Task: estimate the ML-r²SCAN+rVV10 result for a-Si–Sb–Se (20 at.% Si, 19 at.% Sb and 61 at.% Se) (remark: a learned potential made the glass).
Answer: formation energy relative to the pure elements -0.31 eV/atom

Q: What does ML-r²SCAN+rVV10 give for a-Al0.64Sr0.25Y0.11Ox (remark: a learned potential made the glass)?
A: The formation energy relative to the pure elements is -3.33 eV/atom.